Pm-3m BaSnO3(110) on Fm-3m LiCl(100); ML-r²SCAN+rVV10 with HSE06 band edges; valence band step from LiCl to BaSnO3: 0.0 eV
I-42d CuInSe2(101) on Fd-3m Si(111); ML-r²SCAN+rVV10 with HSE06 band edges; valence band step from Si to CuInSe2: -0.2 eV
C2/m As2Te3(100) on I-42d CuGaS2(110), fit 2; ML-r²SCAN+rVV10 with HSE06 band edges; valence band step from CuGaS2 to As2Te3: 0.3 eV
hexagonal MoTe2(0001)/monoclinic MgV2O6(001) heterostructure; ML-r²SCAN+rVV10 with HSE06 band edges; valence band step from MgV2O6 to MoTe2: 2.6 eV
rhombohedral CsICl2(01-12)/orthorhombic ZnAs(100) heterostructure; ML-r²SCAN+rVV10 with HSE06 band edges; valence band step from ZnAs to CsICl2: -1.7 eV
monoclinic SrGeO3(11-1)/cubic BaZrO3(110) heterostructure; ML-r²SCAN+rVV10 with HSE06 band edges; valence band step from BaZrO3 to SrGeO3: -1.1 eV
C2/c Ta2O5(100) on Imma Zn2SnO4(010) [spinel (110)]; ML-r²SCAN+rVV10 with HSE06 band edges; valence band step from Zn2SnO4 to Ta2O5: -0.6 eV
orthorhombic perovskite KNbO3(100)/trigonal La2O2S(0001) heterostructure, lattice match 3; ML-r²SCAN+rVV10 with HSE06 band edges; valence band step from La2O2S to KNbO3: -1.3 eV
Nowotny–Juza LiZnP(110)/scheelite HfGeO4(103) heterostructure; ML-r²SCAN+rVV10 with HSE06 band edges; valence band step from HfGeO4 to LiZnP: 3.1 eV
tetragonal SrS2(001)/orthorhombic PdP2O6(210) heterostructure; ML-r²SCAN+rVV10 with HSE06 band edges; valence band step from PdP2O6 to SrS2: 1.4 eV
tetragonal Ga2AsP(100) [zincblende (110)]/cubic La2Hf2O7(110) heterostructure; ML-r²SCAN+rVV10 with HSE06 band edges; valence band step from La2Hf2O7 to Ga2AsP: 3.1 eV
cubic Na2S(110)/orthorhombic LaFeO3(110) heterostructure; ML-r²SCAN+rVV10 with HSE06 band edges; valence band step from LaFeO3 to Na2S: 0.5 eV
cubic K2Se(110)/orthorhombic BaPdS2(110) heterostructure; ML-r²SCAN+rVV10 with HSE06 band edges; valence band step from BaPdS2 to K2Se: -0.4 eV
P-3m1 MgI2(0001) on R-3m CdCN2(11-20); ML-r²SCAN+rVV10 with HSE06 band edges; valence band step from CdCN2 to MgI2: -1.6 eV
α-GaGeTe(0001)/cubic SnTe(111) heterostructure; ML-r²SCAN+rVV10 with HSE06 band edges; valence band step from SnTe to GaGeTe: -0.7 eV
orthorhombic BaB2Se6(001)/hexagonal BeO(10-10) heterostructure; ML-r²SCAN+rVV10 with HSE06 band edges; valence band step from BeO to BaB2Se6: 2.7 eV